# Values estimated by a neural network for possibly hypothetical materials (not first-principles results)

Crystal & Space group & Case & Method & Remark & Result \\
\hline
Ca3F2(MoF4) & Cmc21 & - & ML-r2SCAN meta-GGA & - & estimated gap slope with log volume -2.80 eV \\
Ga2LaMgPt4Y & Cmme & - & ML-r2SCAN meta-GGA & - & least unscreened plasma energy over polarisations 3.36 eV \\
La(001) on ZrO2(−111) (baddeleyite structure) & - & - & ML-r2SCAN+rVV10 & this method failed a lab check & contact angle 22 degrees \\
Co3GaMn2 & Cmmm & - & ML-r2SCAN meta-GGA & - & elastic constant (C12) 60 GPa \\
Si7Ta3 & C2/m & - & ML-r2SCAN meta-GGA & - & interband ε2 (3 eV) 21.9 \\
Cu5La10TiYZn3 & P1 & - & ML-r2SCAN meta-GGA & - & density 6.42 g/cm³ \\
B16H16MnN2O10 & P-1 & - & ML-r2SCAN+rVV10 shifted to the HSE06 gap & - & onset of direct absorption at 1 per μm 5.07 eV \\
Au2RhSi2 & C2/m & (100) surface & ML-r2SCAN meta-GGA & - & tensile surface stress averaged over directions 1.00 N/m \\